These calculated values have been blurred a little, so none is exact

Within approximate r2SCAN meta-GGA, Ni_i diffusion in zinc blende BN (2+ charge state, unpaired electrons: 2) is found to have an E_mig for 3D diffusion of 1.11 eV.
Within approximate r2SCAN meta-GGA, He_i diffusion in Ag is found to have an E_mig for 3D diffusion of 0.54 eV.
Within approximate HSE06 hybrid DFT, As_i diffusion in bixbyite In2O3 (3+ charge state) is found to have an E_mig for 3D diffusion of 1.71 eV.
Within approximate HSE06 hybrid DFT, P_i diffusion in wurtzite BeO (1- charge state) is found to have an E_mig for 3D diffusion of 0.54 eV.
Within approximate HSE06 hybrid DFT, Cl migration by the interstitial mechanism in CaF2 (Fm-3m) (fluorite-type, charge -1) (remark: In r2SCAN a form with the displaced host atom further from the guest, or the host further rearranged, lies up to 0.5 eV below the lowest compact form; The lowest form's or the saddle's largest moves, in the smaller cell and then in HSE06, add up to over 0.8 Å, so HSE06's value is less sure) is found to have an E_mig for 3D diffusion of 0.3 eV.
Within approximate r2SCAN meta-GGA, Ni_i diffusion in GaAs (neutral charge state) is found to have an E_mig for 3D diffusion of 0.53 eV.
Within approximate r2SCAN meta-GGA, Al migration by the vacancy mechanism in Nb (Im-3m) (bcc, on Nb's site, paired with a vacancy of Nb) is found to have an E_mig for 3D diffusion of 0.48 eV.
In_i diffusion in ordered zinc blende SiGe (1+ charge state) was studied in approximate r2SCAN meta-GGA (remark: In r2SCAN the search met a form with two or more host atoms on other elements' sites, 1.3 eV under the path's top), where its E_mig for 3D diffusion equals 1.2 eV.